{"formula": "interface of ZnSe with In0.0625Al0.9375As0.5P0.5, strained to GaAs (001)", "xc": "ML-HSE06 + SOC", "remark": "this method failed a lab check", "VBO (ZnSe − In0.0625Al0.9375As0.5P0.5) [eV]": -0.29}